Estimates, from a fitted model

Hint: CeFe2AsBr2O6 has an ML-estimated longitudinal wave velocity of 4.30 km/s.
Hint: lithium zinc fluoride (LiZnF3) (No. 221) has an ML-estimated relative permittivity of 10.
Hint: cobalt carbide (Co4C3) (No. 166) has an ML-estimated ΔH_f of 0.14 eV/atom.
Hint: Ge0.9801Sn0.0099Ti0.02Te has an ML-estimated κ_L of 1.52 W/mK.